TmSc3O6 (P21/m), (100) surface; ML-r²SCAN (remark: 4f levels left out); ionization potential 6.20 eV
amorphous Al2O3–crystalline W3YC4 interface; ML-r²SCAN (remark: a learned potential made the glass); unrelaxed work of separation 1.80 J m⁻²
Y3AlPo6(131) surface (Cmc21); ML-r²SCAN; surface energy γ 0.33 J m⁻²
Pd (P63/mmc), dilute As solute; ML-r²SCAN; ΔH_sol (elemental solute reference) -1.04 eV
Cr9As8P4O42 (P-1); ML-r2SCAN+U (remark: without LO-TO splitting); highest phonon wavenumber at q = 0 (without LO–TO splitting) 1070 cm^-1
CdS1−xTex (x = 0.125)/ZnxMg1−xSe (x = 0.5625) interface grown on GaSb(001); ML-HSE06 with spin–orbit coupling (remark: this method failed a lab check); conduction-band offset (Zn0.5625Mg0.4375Se minus CdS0.875Te0.125) 0.73 eV
Rb2NaU3Se8 (Cm); ML-HSE06; predicted E_gap 1.51 eV
InGaAs2 (P-4m2), Cr_Ga; ML-r2SCAN+rVV10 with HSE06 band edges (remark: further charges may be stable); trap level E_t − E_v (-/0) 0.53 eV